Within ML-r²SCAN+rVV10, Ca3CdCl8 (space group R-3m) is found to have an energy of formation of -2.43 eV/atom.

Ca3WSe5 (space group Pc) was studied in ML-HSE06+D3, where its energy of formation equals -1.54 eV/atom.

Rb5OsO6 (space group C2/m) was studied in ML-r²SCAN, where its energy of formation equals -1.48 eV/atom.

Rb4NaHoNb2F16 (space group P-1) was studied in ML-r²SCAN, where its energy of formation equals -3.47 eV/atom.

MgTiAl3C3N (space group R-3m) was studied in ML-r²SCAN, where its energy of formation equals -0.63 eV/atom.

GdBr2Cl (space group C2/m) was studied in ML-r²SCAN+rVV10, where its energy of formation equals -2.27 eV/atom.

Au4ZnAl (space group Cmc21) was studied in ML-r²SCAN, where its energy of formation equals -0.23 eV/atom.

CaPdAl3 (space group P2/m) was studied in ML-r²SCAN, where its energy of formation equals -0.58 eV/atom.

Within ML-r²SCAN, Y2TaRh3Si4 (space group P-4m2) is found to have an energy of formation of -0.96 eV/atom.

SrIn2O4 (space group P4122) was studied in ML-r²SCAN, where its energy of formation equals -2.14 eV/atom.

Within ML-r²SCAN+rVV10, Sr3MgN2 (space group C2/m) is found to have an energy of formation of -0.70 eV/atom.

Within ML-r²SCAN, La4PtSe2O (space group P2/m) is found to have an energy of formation of -2.17 eV/atom.

PaCoAs (space group P3m1) was studied in ML-r²SCAN, where its energy of formation equals -0.76 eV/atom.

Within ML-r²SCAN+rVV10, Ag3InSb2 (space group Cmcm) is found to have an energy of formation of 0.05 eV/atom.

FeCu2GaN (space group Pc) was studied in ML-r²SCAN, where its energy of formation equals -0.06 eV/atom.

CeB (space group Cmcm) was studied in ML-r²SCAN, where its energy of formation equals -0.32 eV/atom.